About these data: all values are estimated by a machine-learned model of the named method and are neither calculated nor measured. Some random noise has been added.

If you need the defect binding energy (pair and separate parts all uncharged, positive means bound) for Hf at an interstitial site with interstitial W as its nearest neighbour in ZrO2 (P21/c), ML-predicted HSE06 gives -0.1 eV.
The ML-predicted r2SCAN number for the segregation energy of Ag on Si(110) with the Pd_i defect at the interface (remark: an idealized interface) is about -1.6 eV.
We report the ML-predicted r2SCAN+rVV10 relaxed interfacial work of separation for an interface holding an amount of B equivalent to 2.00 ML between Ba(110) and Zr-ended ZrB2(0001) (aluminium diboride structure) (remark: this method has passed no lab check, and failed one on pairs that react) as 2.5 J/m².
In ML-predicted HSE06, the full dissociation energy (cost of separating the cluster into a vacancy and individual dopants, all neutral) associated with a cluster of two N and one C substituted next to a vacancy in Ge (Fd-3m) is 3.5 eV.
We report the ML-predicted r2SCAN dopant segregation energy for Ca on Si(110) with one S atom in place of a host Si atom at the interface (remark: an idealized interface) as -2.5 eV.
Property: binding energy; system: a single Mo vacancy and one Co atom in place of a host Te atom in adjacent positions in the monolayer MoTe2 lattice (remark: all defects neutral); ML-predicted HSE06 value: about 1.83 eV.
System: the Pt3Sn(111)/O-ended PdCoO2(0001) (delafossite structure) stack with 7.9 atoms of F per square nanometre between the layers (remark: not checked against measurements); functional: ML-predicted r2SCAN; relaxed separation work (lower of the values for leaving the impurity on the film or on the substrate): 0.3 J/m².
The neutral-pair binding energy (positive when the pair is more stable than its separate neutral parts) obtained with ML-predicted HSE06 for the S interstitial next to Cu at an interstitial site in zinc-blende ZnSe is 2.1 eV.
The ML-predicted HSE06 prediction for the trap binding energy (last interstitial only, all species neutral, positive if trapped) of an interstitial Ag atom attached to a vacancy whose nearest neighbours include three Zn in silicon is about 3.5 eV.
Here the segregation energy (best interface site versus semiconductor bulk, negative values favour pile-up) for the TiAl/Si(111) heterointerface hosting interstitial Ru (remark: an idealized interface) is given by ML-predicted r2SCAN as -2.25 eV.
The predicted binding energy (neutral pair relative to its separate neutral parts, positive if bound) for one Zn atom in place of a host Si atom and one Sb atom in place of a host Si atom in adjacent positions in the silicon lattice, using ML-predicted HSE06, is 1.9 eV.
The ML-predicted HSE06 value of the pair binding energy (energy of the isolated neutral defects minus that of the neutral pair) for a complex of H at a site normally held by Se and a single Ta adatom at nearest-neighbour separation in monolayer WSe2 is 2.1 eV.
Going by ML-predicted r2SCAN, the separation energy per unit area (after relaxation, impurity kept on the side that minimizes the energy) for the Mg(0001)/YF3(010) (β-YF3 structure) boundary decorated with N at 0.92 monolayer coverage (remark: not checked against measurements) should be about 0.6 J/m².
